Approximate values from a learned model for real and hypothetical materials (not calculations).

## SiPd3Se4S3(42-3) surface (C2, #5)
ML-r2SCAN+rVV10 results
E_vac − E_VBM: 5.69 eV

## BP(001)–PtGe interface
ML-r2SCAN meta-GGA results
interfacial energy per unit area (γ_int): 0.82 J/m²

## Na3Br2Cl (Immm, #71)
ML-r2SCAN+rVV10 results
electron band mass: 0.36 m₀

## non-crystalline Ta0.77Si0.14Ti0.09O2.385
ML-r2SCAN meta-GGA results
remark: a learned potential made the glass
ε(0): 16.1

## Sr2Fe(MoO4)2·4H2O(001) surface (P-1, #2), from the bulk band edges
ML-r2SCAN+U results
E_vac − E_VBM: 4.95 eV

## AlInP2(100) [P-4m2] [zincblende (110)]/Sm2O2S(0001) [P-3m1]
ML-r2SCAN+rVV10 with HSE06 band edges results
remark: 4f levels left out
VBO (AlInP2 − Sm2O2S): 1.58 eV

## Sr2SiGa(0001) surface (R3m, #160)
ML-RPBE results
E_ads(S) from RPBE: -2.56 eV

## Sr2BN(150) surface (Cmcm, #63)
ML-r2SCAN meta-GGA results
surface energy per unit area: 0.44 J/m²

## Na2CaSiSe4(010) surface (Pc, #7)
ML-r2SCAN meta-GGA results
E_vac − E_VBM: 5.24 eV

## CsEuBr3 (P-4c2, #116)
ML-r2SCAN+rVV10 and HSE06 results
electronic contribution to the dielectric constant: 2.86

## BaSi2Y2O8(100) surface (Pnma, #62)
ML-r2SCAN meta-GGA results
E_vac − E_VBM: 5.96 eV

## HoHg(100) [Pm-3m] on top of BaMg2P2(0001) [P-3m1]
ML-r2SCAN+rVV10 with HSE06 band edges results
remark: this method failed a lab check; 4f levels left out
n-SBH: 0.02 eV